Estimates only: a machine-learned model predicted what each named method would give, and no value below is a calculation or measurement. Some random noise has been added.

Entry for interstitial carbon at the plane of contact between Eu and Si(100) (remark: an idealized interface): ML-estimated r²SCAN dopant segregation energy (best interface site relative to the semiconductor interior, negative if the interface is preferred) = -5.4 eV.
Density functional theory with ML-estimated HSE06 puts the pairing energy (neutral defects, positive means attraction) for Pt on a lattice site adjacent to a Sc interstitial in diamond cubic Si (No. 227) at 1.90 eV.
The predicted neutral-interstitial binding energy for the complex formed when one silver atom in an interstitial position joins a vacant site bordered by two As in substitutional positions in diamond cubic Si (Fd-3m), using ML-estimated HSE06, is 3.71 eV.
If ML-estimated HSE06 is used for a C–Sc defect pair (C$_{\mathrm{i}}$–Sc$_{\mathrm{Zn}}$) in cubic zinc monosulfide, the resulting binding energy (positive if they attract) (between neutral defects) is about 2.5 eV.
ML-estimated r²SCAN | an overlayer of Sn(100) on HfSi(210) with 4.7e14 atoms/cm² of chlorine at the buried interface (remark: not checked against measurements) | work of separation (relaxed, with the impurity staying on whichever surface gives the lower energy) | about 0.1 J m-2
According to ML-estimated HSE06, the binding energy of the complex (neutral pair from neutral constituents, positive if bound) for an oxygen–zirconium divacancy (V_{O}–V_{Zr}) in O4 Si1 Zr1 (I41/amd) equals 6.5 eV.
ML-estimated r²SCAN puts the relaxed interfacial work of separation for the RuAl(110)/SrHfO3(001) boundary decorated with 1.1e15 atoms/cm² of sulfur (remark: not checked against measurements) at about 0.0 J m-2.
The value we adopt for the ML-estimated HSE06 pairing energy (positive means attraction) for neutral defects of a complex of Re on the Ge site and the Pd interstitial in zinc-blende SiGe (an ordered alloy) is 1.7 eV.
Q: What is the ML-estimated r²SCAN work of separation for an overlayer of Ni(111) on β-silicon nitride-type Si3N4(0001) with an amount of titanium equivalent to 1/4 ML at the buried interface (remark: not checked against measurements)? A: 4.0 J m-2.
The ML-estimated r²SCAN data give the segregation energy per atom (most stable interface position minus a position inside the semiconductor) for an interstitial palladium atom at the Pt3In/Si(100) interface (remark: an idealized interface) as about -1.1 eV.
At the ML-estimated r²SCAN level, the relaxed separation work for Cr(110) on TiN(110) with 0.42 ML of zirconium between them (remark: not checked against measurements) is 3.3 J m-2.
At the ML-estimated r²SCAN level, the bulk-to-interface segregation energy for the amorphous Y2O3/Si(100) heterointerface hosting cobalt at an interstitial site (remark: an idealized interface; a learned potential made the glass) is 0.0 eV.
The ML-estimated HSE06 functional places the pairing energy (neutral defects, > 0 is attractive) for a S_O-Scᵢ pair in alpha-quartz silica (P3₂21, #154) at 0.50 eV.
Result for the Sn(100)-on-WB(110) interface carrying magnesium impurities at 4.5e14 cm⁻² (remark: this method has passed no lab check, and failed one on pairs that react), ML-estimated r2SCAN+rVV10 level, work of adhesion (energy per area to part the interface into relaxed surfaces, leaving the impurity where the energy is lower): 1.5 J m-2.
ML-estimated r²SCAN predicts the relaxed work of separation (cost per unit area of detaching the film, with the impurity on the more favourable face) for the interface between Co(0001) and Al-terminated V2AlC(0001) containing 9.9e14 manganese atoms per square centimetre (remark: not checked against measurements) to be 4.0 J m-2.
Entry for substitutional Zn neighboring substitutional Hf in diamond cubic elemental silicon: ML-estimated HSE06 binding energy (positive if they attract) (between neutral defects) = 1.0 eV.
